Task: estimate the ML-r2SCAN+rVV10 result for Fm-3m Au(111) on P63/mmc BaNiO3(10-10).
Answer: interface dipole (ID) 1.64 eV

Q: What does ML-r2SCAN meta-GGA give for tetragonal Ga₉In₃Ti₈Sb₄ (No. 107)?
A: The lowest of the three principal unscreened plasma energies is 1.37 eV.